Neural-network predictions for known or invented materials

ML-r2SCAN, from the Fermi surface run on Ge3VC4 (space group Pm-3m) finished: average plasma frequency = 4.82 eV
ML-r2SCAN+rVV10 run on Fr2Cr3Se6 (space group C2/m) finished: ħω_p = 1.42 eV
ML-r2SCAN run on Nb2W4Zn3C3 (space group C2/c) finished: ħω_p = 2.79 eV
ML-r2SCAN run on Ba2RhPdAl6 (space group Fm-3m) finished: ħω_p = 2.25 eV